Estimates, from a fitted model

# ML-estimated transverse sound speed [km·s⁻¹]; ML-estimated linear expansion coefficient [10⁻⁶/K]; ML-estimated thermal conductivity [W/mK]; ML-estimated enthalpy of formation [eV/atom]; ML-estimated bulk modulus [GPa]
InCu0.1Ag0.9Te2 = 1.55, 7.3, 1.4, -0.30, 36